Calculated results with some random noise added

β-Si3N4, Ge occupying one Si site with a single O interstitial as its nearest neighbour
functional: approximate HSE06
remark: the host may rearrange around Ge_Si–O_i(-2)
ε(0/-2) − E_V: 2.99 eV

baddeleyite (ZrO2), Sr-on-Zr substitution next to a single Ta atom replacing Zr
functional: approximate HSE06
transition level above valence band (-1/-2): 4.69 eV

4H-SiC [P63mc], B_Si-Be_Si complex
functional: approximate HSE06
reaction energy gain for B_Si(-1) + Be_Si(-2) → B_Si–Be_Si(-3): -0.87 eV

BN, In atom at an interstitial site, q = +1, zinc-blende
functional: approximate r2SCAN
migration energy (in all three dimensions): 6.23 eV

α-quartz SiO2, extra H atom between lattice sites in the first coordination shell of one F atom in an interstitial position
functional: approximate HSE06
0/-2 level below the conduction band minimum: 1.09 eV

cubic CaF2, V_Ca vacancy paired with interstitial hydrogen
functional: approximate HSE06
remark: v_Ca–H_i(-3) may not be converged
binding energy (positive if they attract) (v_Ca(-2) + H_i(-1) → v_Ca–H_i(-3)): -0.91 eV

monoclinic HfO2 [P21/c], first-neighbour pair formed by Sn occupying one Hf site and Ta occupying one Hf site
functional: approximate HSE06
remark: some electrons of Sn_Hf–Ta_Hf(-2) may be the host's own
energy lowering upon pairing, Sn_Hf(-2) + Ta_Hf(0) → Sn_Hf–Ta_Hf(-2): -0.01 eV

bixbyite In2O3, Ti_In-O_i pair
functional: approximate HSE06
stabilization energy of the pair in Ti_In(+1) + O_i(-2) → Ti_In–O_i(-1): 1.1 eV